Estimated by a model fitted to DFT

{"compound": "m-HfO2", "system": "Zr in place of one Hf atom beside a Na atom occupying a Hf site", "method": "ML-estimated HSE06", "remark": "shallow levels aren't counted", "-1/-3 thermodynamic level below the CBM [eV]": 4.06}